Machine-learning estimates, not calculations

Crystal & Symmetry & System & Method & Remark & Result \\
\hline
theta-Al2O3 & - & Mn_i–Cd_Al complex & ML-estimated HSE06 & - & binding energy (neutral defects, isolated defects minus complex) 4.25 eV \\
bixbyite In2O3 & Ia-3, cubic & Co_i–Cl_O complex & surrogate HSE06 & shallow levels aren't counted & (4+/3+) thermodynamic transition level above the valence band edge 0.33 eV \\
wurtzite GaN & - & Zr_Ga–Ge_Ga complex & estimated HSE06 & shallow levels aren't counted & (2+/+) thermodynamic transition level below the conduction band edge 0.04 eV \\
zinc-blende CdTe & - & Ta_Cd–Ga_Cd complex & ML-predicted HSE06 & - & binding energy (E_F at the CBM, isolated defects minus complex) -0.19 eV \\
zinc-blende InP & - & F_i–Si_In complex & surrogate HSE06 & shallow levels aren't counted & (2+/0) thermodynamic transition level above the valence band edge 0.08 eV \\
MgO & Fm-3m, cubic & Te_O–Sc_Mg complex & ML-estimated HSE06 & - & binding energy (Sc_Mg⁺ + Te_O⁰ -> (Sc_Mg-Te_O)⁺, isolated defects minus complex) 0.18 eV \\
zinc-blende ZnS & F-43m, cubic & interstitial Sb diffusion, singly negative & estimated r2SCAN & - & migration barrier 0.76 eV \\
diamond cubic Si & Fd-3m & interstitial Co next to interstitial F & estimated HSE06 & - & binding energy (E_F at midgap, isolated defects minus complex) 0.48 eV \\
h-BN & - & P_N–Mg_B complex & surrogate HSE06 & - & binding energy (Mg_B⁺ + P_N²⁺ + h⁺ -> (Mg_B-P_N)⁴⁺, isolated defects minus complex) 4.26 eV \\
TiO2 & P42/mnm & Ta migration by the interstitial mechanism, rutile, charge +5 & ML-r2SCAN & - & migration barrier 1.34 eV \\
monoclinic HfO2 & P2_1/c, monoclinic & interstitial Pd diffusion, triply positive & ML-r2SCAN & - & migration barrier 3.5 eV \\
zinc-blende SiGe & - & C_Ge–As_Si complex, ordered alloy structure & estimated HSE06 & shallow levels aren't counted & (+/0) thermodynamic transition level above the valence band edge 0.68 eV \\
YOF & R-3m & Ru migration by the interstitial mechanism, rhombohedral, charge +1 & ML-predicted r2SCAN & - & migration barrier 2.04 eV \\
bixbyite Y2O3 & Ia-3, cubic & interstitial Te diffusion, net charge +4 & surrogate r2SCAN & - & migration barrier 2.11 eV \\
wurtzite AlN & - & Sn_Al–Hf_Al complex & estimated HSE06 & - & binding energy (Hf_Al⁺ + Sn_Al⁻ -> (Hf_Al-Sn_Al)⁰, isolated defects minus complex) 1.15 eV \\
ZnGaInO4 & P2/m, monoclinic & W_In–Ag_In complex, ordered alloy structure & ML-predicted HSE06 & - & binding energy (Ag_In⁻ + W_In³⁺ -> (Ag_In-W_In)²⁺, isolated defects minus complex) 1.39 eV \\
cubic GaP & - & O_P–Fe_Ga complex & surrogate HSE06 & shallow levels aren't counted & (0/-) thermodynamic transition level above the valence band edge 1.87 eV \\
bixbyite scandium sesquioxide & - & Mg at the Sc position paired with Na at the Sc position & estimated HSE06 & shallow levels aren't counted & (-/3-) thermodynamic transition level above the valence band edge 1.62 eV \\
hexagonal La2O3 & P-3m1 & B on La's site next to interstitial Ni & ML-HSE06 & - & binding energy (B_La⁰ + Ni_i⁰ -> (B_La-Ni_i)⁰, isolated defects minus complex) 1.18 eV \\
sinoite (Si2N2O) & - & Ti_Si–Ga_N complex & ML-estimated HSE06 & - & binding energy (Ga_N⁻ + Ti_Si⁰ -> (Ga_N-Ti_Si)⁻, isolated defects minus complex) 0.85 eV \\
zinc-blende GaAs & F-43m, cubic & In_Ga–Hf_Ga complex & estimated HSE06 & - & binding energy (Hf_Ga⁺ + In_Ga⁰ -> (Hf_Ga-In_Ga)⁺, isolated defects minus complex) 0.01 eV \\
3C-SiC & F-43m, cubic & vanadium substituting for C next to Be substituting for C & ML-estimated HSE06 & shallow levels aren't counted & (+/0) thermodynamic transition level above the valence band edge 0.88 eV \\
β-Si3N4 & P6_3/m, hexagonal & vanadium interstitial next to Sn substituting for Si & ML-estimated HSE06 & shallow levels aren't counted & (+/0) thermodynamic transition level above the valence band edge 2.59 eV \\
C & Fd-3m & Se on C's site next to interstitial Be & ML-HSE06 & shallow levels aren't counted & (3+/2+) thermodynamic transition level above the valence band edge 0.45 eV \\
beta-Ga2O3 & C2/m & As on O's site next to interstitial O & surrogate HSE06 & shallow levels aren't counted & (3+/+) thermodynamic transition level above the valence band edge 2.02 eV \\
2H-WS2 & - & Cr_i–Re_W complex & ML-predicted HSE06 & - & binding energy (E_F at midgap, isolated defects minus complex) 0.38 eV \\
α-quartz SiO2 & P3221 & Nb on Si's site next to Zr on Si's site & ML-HSE06 & shallow levels aren't counted & (0/-) thermodynamic transition level above the valence band edge 5.73 eV \\
2H-MoS2 & - & N_S–Ba_Mo complex & ML-HSE06 & - & binding energy (Ba_Mo²⁻ + N_S⁻ -> (Ba_Mo-N_S)³⁻, isolated defects minus complex) -0.36 eV \\
ZnSe & F-43m & Fe migration by the vacancy mechanism, zinc-blende, on Zn's site, paired with a vacancy of Zn, charge +1 & ML-r2SCAN & - & migration barrier 1.65 eV \\
alpha-SnO & P4/nmm, tetragonal & Ti_Sn–K_Sn complex & ML-estimated HSE06 & - & binding energy (K_Sn⁻ + Ti_Sn⁰ -> (K_Sn-Ti_Sn)⁻, isolated defects minus complex) 0.05 eV \\
wurtzite ZnO & P6_3mc, hexagonal & Li_i–Nb_Zn complex & surrogate HSE06 & - & binding energy (Nb_Zn⁺ + Li_i⁺ -> (Nb_Zn-Li_i)²⁺, isolated defects minus complex) -0.47 eV \\
rutile GeO2 & P4_2/mnm, tetragonal & interstitial I diffusion, triply positive & surrogate HSE06 & - & migration barrier 1.38 eV \\